## monoclinic intermetallic ScMg₅Pd₆ (P2/m)
ML-r2SCAN results
plasma frequency: 5.6 eV

## PdAs2 on GaN(0001)
ML-r2SCAN results
interface energy: 1.8 J/m²

## amorphous Sb15S74Se11
ML-r2SCAN results
remark: a learned potential made the glass
static dielectric constant: 9

## Y6PtAs2Te3 (C2/m), As and Pt on each other's sites, charge: 0
ML-r2SCAN results
energy to exchange two nearby atoms: 0.7 eV